1. Co₂CrO₆ (No. 2): ML-r2SCAN+U+rVV10 energy of the next same-spin conduction band above the lowest conduction band 0.09 eV
2. LaAg₂GaP (No. 129): ML-r2SCAN meta-GGA DOS at the Fermi level (SOC included) 0.290 per eV per atom